Estimated by a model fitted to DFT

Within ML-r2SCAN+rVV10, the NiSi(111) [Pnma]/CuInTe2(001) [I-42d] interface (remark: this method failed a lab check: work of separation) is found to have a W_sep of 1.66 J/m^2.

an AgMg(110) coating on TaSi2(0001) was studied in ML-r2SCAN+rVV10 (remark: this method has passed no lab check, and failed one on pairs that react), where its W_sep equals 2.42 J/m^2.